{"compound": "Ni5CaSe", "space_group": "P4/mmm", "system": "Se migration by the interstitial mechanism, path: the easiest", "method": "ML-r2SCAN on a learned potential's paths", "migration barrier [eV]": 1.15}
{"compound": "cubic YP (100)/rhombohedral SrZrN₂ (10-14) stack", "method": "ML-r2SCAN+rVV10", "remark": "this method failed a lab check", "work of separation [J/m²]": 0.93}